Estimates for ideal, clean interfaces

- Ti3O(0001)/hexagonal boron nitride (0001): surrogate r2SCAN+rVV10 (remark: this method failed a lab check: work of separation) work of separation 0.5 J/m²
- niobium gallium carbide (0001)/calcium sulfide (100): surrogate r2SCAN+rVV10 (remark: this method failed a lab check: work of separation) work of separation 1.2 J/m²
- magnesium germanide (110)/copper tantalum sulfide (110): surrogate r2SCAN+rVV10 work of separation 1 J/m²
- barium ditelluride (112)/wurtzite copper(I) iodide (10-10): surrogate r2SCAN+rVV10 work of separation 0.6 J/m²
- t-ZrO2(001)/magnesium silicon arsenide (001): surrogate r2SCAN+rVV10 work of separation 1.2 J/m²
- R-3c LaCuO3(11-20) on Im-3m Nb(110): surrogate r2SCAN+rVV10 work of separation 5.9 J/m²
- hafnium(0001) coating on B-ended aluminum diboride (0001) (aluminium diboride type): surrogate r2SCAN+rVV10 (remark: this method has passed no lab check, and failed one on pairs that react) work of separation 5.3 J/m²
- Pnma Pt2Ge3(100) on Fd-3m LaMg2(111): surrogate r2SCAN+rVV10 work of separation 3 J/m²